Estimates, from a fitted model

Columns: ML-estimated bandgap [eV]; ML-estimated melting point [kelvins]; ML-estimated Debye temperature θ_D [K]; ML-estimated thermal conductivity [W/(m K)]
Co0.536Cu0.134Se2 is 0.46 990 290 3.14
La0.75Ga0.25N is 1.98 1900 370 2.87
Tb2O7Ru2 is 0.62 2000 480 3.93
MgFe4NiS8 is 0.48 1300 360 2.68
SrFeSeF is 1.71 1500 270 2.52
CdAlBTe4 is 1.96 1100 200 1.77
K2AsGe2Se7 is 1.85 760 170 0.74
K2Ce3As2O11 is 3.11 1700 370 2.69